A fitted model's guesses for possibly hypothetical materials (not first-principles results).

We ran ML-r²SCAN on Ac5Cs4La7Se14Si10 (P3m1) and found that its estimated energy gap is 0.00 eV.
We ran ML-r²SCAN on La2In2Pt2O (I4/mmm) and found that its heat of formation is -1.48 eV per atom.